Estimated by a model fitted to DFT

sinoite (Si2N2O), C on N's site next to I on O's site by ML-predicted HSE06 (remark: shallow levels aren't counted) → ε(+2/+1) − E_V 0.64 eV
zinc-blende ZnTe, 1NN complex of the Ge-on-Zn substitution with a single Hf atom replacing Zn by ML-predicted HSE06 (remark: shallow levels aren't counted) → position of the +2/0 level above the VBM 1.47 eV
polar orthorhombic HfO2, iron in place of one hafnium atom paired with tin replacing a hafnium atom by surrogate HSE06 (remark: shallow levels aren't counted) → -1/-2 level relative to the VBM 3.37 eV
cubic Y2O3 [Ia-3], nearest-neighbor pair of Zn replacing an Y atom and Ge replacing an Y atom by ML-predicted HSE06 (remark: shallow levels aren't counted) → transition level above valence band (0/-2) 3.91 eV
bulk 2H-WSe2, Si on Se's site next to interstitial H by estimated HSE06 (remark: shallow levels aren't counted) → ε(+1/-1) − E_V 0.19 eV
silicon, single Co interstitial and one Te atom in place of a host Si atom side by side by ML-estimated HSE06 (remark: shallow levels aren't counted) → transition level above valence band (+2/+1) 0.33 eV
Hf0.5Zr0.5O2 in hafnia's polar orthorhombic form, with Hf and Zr in alternate (001) planes, Cd_Hf-Ta_Hf complex by surrogate HSE06 (remark: shallow levels aren't counted) → energy of the +2/+1 transition above the valence band top 0.38 eV
θ-Al2O3, complex of a Zn_Al substitution and a V_O vacancy by estimated HSE06 (remark: shallow levels aren't counted) → energy of the +1/-1 transition above the valence band top 3.64 eV
cubic diamond (C), first-neighbour pair formed by Cd substituting for C and In substituting for C by surrogate HSE06 (remark: shallow levels aren't counted) → (+1/0) level measured from the valence band maximum 1.02 eV
CaF2 [Fm-3m], Mo on Ca's site next to Nb on Ca's site by estimated HSE06 (remark: shallow levels aren't counted) → 0/-1 ionization level above the VBM 7.97 eV
α-quartz SiO2, substitutional Ba on the Si site directly beside the Ga-on-Si substitution by ML-estimated HSE06 (remark: shallow levels aren't counted) → transition level for +1/0 relative to the VBM 1.26 eV
β-Si3N4, Si_N-K_i complex by surrogate HSE06 (remark: shallow levels aren't counted) → transition level above valence band (0/-2) 5.13 eV
cubic ZnS, complex of Li substituting for Zn and the Zn vacancy by ML-HSE06 (remark: shallow levels aren't counted) → thermodynamic -2/-3 level above the valence band 1.63 eV
zinc-blende AlAs [F-43m], S substituting for As in the first coordination shell of the N_i defect by ML-predicted HSE06 (remark: shallow levels aren't counted) → position of the +1/0 level above the VBM 0.2 eV
zircon-type HfSiO4, In_Si substitutional defect adjacent to one Ti atom in place of a host Si atom by estimated HSE06 (remark: shallow levels aren't counted) → -1/-2 level relative to the VBM 5.18 eV
monoclinic ZrO2, Ba on Zr's site next to S on O's site by ML-predicted HSE06 (remark: shallow levels aren't counted) → position of the 0/-2 level above the VBM 2.55 eV
InGaZnO4 [P2/m], Zn_Ga-O_i complex, an ordered alloy by ML-estimated HSE06 (remark: shallow levels aren't counted) → location of ε(+1/0) above the valence band edge 0.35 eV
rutile SnO2 [P42/mnm], interstitial manganese beside carbon in place of one oxygen atom by ML-HSE06 (remark: shallow levels aren't counted) → position of the +1/0 level above the VBM 2.58 eV
ceria (CeO2) [Fm-3m], C substituting for O adjacent to the In_Ce substitutional defect by ML-estimated HSE06 (remark: shallow levels aren't counted) → ε(+3/+1) above the valence band maximum 2.43 eV
wurtzite BeO, Te at a site normally held by O adjacent to a single S atom replacing O by ML-predicted HSE06 (remark: shallow levels aren't counted) → E(+2/+1) − E_VBM 1.98 eV
rock-salt MgO, complex of a C_O substitution and F replacing an O atom by estimated HSE06 (remark: shallow levels aren't counted) → +7/+5 charge-state transition energy above the VBM 0.5 eV
wurtzite GaN, single As atom replacing N immediately neighbouring an extra O atom between lattice sites by surrogate HSE06 (remark: shallow levels aren't counted) → E(+1/0) − E_VBM 0.98 eV
wurtzite AlN, one Te atom in place of a host N atom in the first coordination shell of a single Y atom replacing Al by ML-predicted HSE06 (remark: shallow levels aren't counted) → 0/-1 level, VBM-referenced 5.47 eV
4H-SiC, substitutional In on the C sublattice next to interstitial O by ML-predicted HSE06 (remark: shallow levels aren't counted) → ε(+2/+1) − E_V 0.35 eV